Estimates, from a fitted model

ML-estimated thermal conductivity [W/(m K)]:
Cl7CuN: 1.36
Br7OsP: 1.09
Rb3LaMn3Sb4: 1.35
In3SbSe3: 1.16
Ge2O7Pr2: 2.16
cesium tin selenide Cs2Sn2Se5: 0.54
ytterbium oxide YbO3: 3.10
Tb2CrTaO7: 2.34